Mg₆V₆Co₃Ag₃Pd₄Au₂ (space group R3m) was studied in ML-r2SCAN, where its interband imaginary permittivity ε″ at 0.75 eV equals 57.
Within ML-r2SCAN, Ni₃Pd₂Ir₄ (space group C2/m) is found to have an interband imaginary permittivity ε″ at 0.75 eV of 127.
U₃Ru₂C₅ (space group I4/mmm) was studied in ML-r2SCAN, where its interband imaginary permittivity ε″ at 0.75 eV equals 45.
Ti₁₄RuIr (space group Cmmm) was studied in ML-r2SCAN, where its interband imaginary permittivity ε″ at 0.75 eV equals 53.
Within ML-r2SCAN, La₃Cu₃Al (space group Cmcm) is found to have an interband imaginary permittivity ε″ at 0.75 eV of 66.
Ta₄Nb₅Rh₂ (space group C2/m) was studied in ML-r2SCAN, where its interband imaginary permittivity ε″ at 0.75 eV equals 93.
Within ML-r2SCAN, LaSrSi₂ (space group Amm2) is found to have an interband imaginary permittivity ε″ at 0.75 eV of 18.
Co₂NiPt₃ (space group C2/m) was studied in ML-r2SCAN, where its interband imaginary permittivity ε″ at 0.75 eV equals 62.
La₂Mn₂Zn (space group P4/mbm) was studied in ML-r2SCAN, where its interband imaginary permittivity ε″ at 0.75 eV equals 56.
Within ML-r2SCAN, Sc₂PtMg (space group C2/c) is found to have an interband imaginary permittivity ε″ at 0.75 eV of 49.
Pd₅OsGa₂ (space group Pbam) was studied in ML-r2SCAN, where its interband imaginary permittivity ε″ at 0.75 eV equals 55.
CaCoMg₂ (space group Pmmn) was studied in ML-r2SCAN, where its interband imaginary permittivity ε″ at 0.75 eV equals 44.
VMo₂B₂ (space group Cmmm) was studied in ML-r2SCAN, where its interband imaginary permittivity ε″ at 0.75 eV equals 47.
Hf₂PSe₂ (space group R3̄m) was studied in ML-r2SCAN+rVV10, where its interband imaginary permittivity ε″ at 0.75 eV equals 4.3.
Within ML-r2SCAN, Zr₃PtAl₃Sb₂ (space group P6̄2m) is found to have an interband imaginary permittivity ε″ at 0.75 eV of 33.
CaZn₄Pd₅ (space group P4/mmm) was studied in ML-r2SCAN, where its interband imaginary permittivity ε″ at 0.75 eV equals 41.
Within ML-r2SCAN, MnZrOsRh (space group P1̄) is found to have an interband imaginary permittivity ε″ at 0.75 eV of 51.
Within ML-r2SCAN, La₂RhZn₂ (space group C2/m) is found to have an interband imaginary permittivity ε″ at 0.75 eV of 57.
Within ML-r2SCAN, Ca₂MgPt₄Zn₃ (space group P4̄m2) is found to have an interband imaginary permittivity ε″ at 0.75 eV of 47.
Within ML-r2SCAN, Hf3RhBi2P2 (space group P3m1) is found to have an interband imaginary permittivity ε″ at 0.75 eV of 39.
Y₂ZnSi₃ (space group Imm2) was studied in ML-r2SCAN, where its interband imaginary permittivity ε″ at 0.75 eV equals 45.
LuZn₄Cr₂Ni₁₀Pt₂ (space group R3̄m) was studied in ML-r2SCAN, where its interband imaginary permittivity ε″ at 0.75 eV equals 66.
CaRuIrGe2 (space group I-4m2) was studied in ML-r2SCAN, where its interband imaginary permittivity ε″ at 0.75 eV equals 16.
Within ML-r2SCAN, La₃Rh₃Zn (space group Cmcm) is found to have an interband imaginary permittivity ε″ at 0.75 eV of 46.
Nb₆AlSb (space group Pm3̄) was studied in ML-r2SCAN, where its interband imaginary permittivity ε″ at 0.75 eV equals 54.
Within ML-r2SCAN, Mg3Zn6Ni2PdRh6 (space group Pm) is found to have an interband imaginary permittivity ε″ at 0.75 eV of 42.
LaIrSn (space group P4/nmm) was studied in ML-r2SCAN, where its interband imaginary permittivity ε″ at 0.75 eV equals 25.
Within ML-r2SCAN, Sc₂In₂Cu₂SnGe (space group P1) is found to have an interband imaginary permittivity ε″ at 0.75 eV of 31.
TiInSbSn (space group Pmmm) was studied in ML-r2SCAN, where its interband imaginary permittivity ε″ at 0.75 eV equals 49.
Cs6NbP4 (space group P63mc) was studied in ML-r2SCAN+rVV10, where its interband imaginary permittivity ε″ at 0.75 eV equals 0.7.
La₄Au₃Se (space group R3̄m) was studied in ML-r2SCAN+rVV10, where its interband imaginary permittivity ε″ at 0.75 eV equals 47.
Within ML-r2SCAN, Ta₃Nb₂Ru (space group C2/m) is found to have an interband imaginary permittivity ε″ at 0.75 eV of 61.